Surrogate-model predictions

estimated r²SCAN predicts that Cl migration by the interstitial mechanism in LaAlO3 (R-3c) (rhombohedral, charge +3) has a migration barrier of 2.17 eV. surrogate r²SCAN predicts that Si-vacancy-assisted migration of Si-site Sn in 3C-silicon carbide (neutral charge state) has a migration barrier of 5.62 eV. ML-estimated HSE predicts that migration of the Fe interstitial in zincblende zinc(II) selenide (neutral charge state) has a migration barrier of 0.52 eV. ML-HSE predicts that migration of the Si interstitial in ordered ferroelectric HZO (2+ charge state) has a migration barrier of 1.78 eV. ML-predicted r²SCAN predicts that migration of the Sb interstitial in diamond-cubic germanium (3+ charge state) has a migration barrier of 1.41 eV. ML-HSE gives migration of the Ta interstitial in bixbyite scandium(III) oxide (neutral charge state) a migration barrier of 1.94 eV. ML-HSE gives Sn migration by the interstitial mechanism in ZrSiO4 (I41/amd) (zircon-type, charge 0) a migration barrier of 0.49 eV. estimated HSE predicts that migration of the C interstitial in α-quartz germanium oxide (neutral charge state) has a migration barrier of 2.28 eV.